Estimates, from a fitted model

For each compound: ML-estimated Young's modulus [GPa]; ML-estimated characteristic Debye temperature [K]; ML-estimated temperature of fusion [kelvins]
GeRh3 230 340 1600
Ga0.02Ge0.98 100 350 920
Nb0.27V0.73C (Fm-3m) 480 900 3200
K4V3Te9 20 130 900
PtN (Pm-3m) 210 300 1300
MoNbPt 260 330 2200
Ba2Ir2Ho 51 140 1400
HfMnTaTiZrC5 (Fm-3m) 410 590 2800